{"compound": "AsLaO6W", "space_group": "C2", "method": "ML-HSE06", "ion-clamped dielectric constant": 3.88}